{"compound": "Nb", "system": "Ca in dilute solid solution", "method": "ML-r²SCAN", "enthalpy of dissolution of the solute from its elemental form [eV]": 2.32}
{"compound": "monoclinic Zn₂MgTeSe₂", "space_group": "P2₁", "method": "ML-r2SCAN+rVV10", "hole effective mass [m_e]": 0.84}
{"compound": "TiNiZnIn", "space_group": "F-43m", "system": "(110) surface", "method": "ML-r²SCAN", "surface energy [J/m2]": 1.35}
{"compound": "monoclinic Mg₂Sr₂Li₂SiTe₃", "space_group": "Pm", "method": "ML-r²SCAN", "ΔH_f [eV atom⁻¹]": -1.15}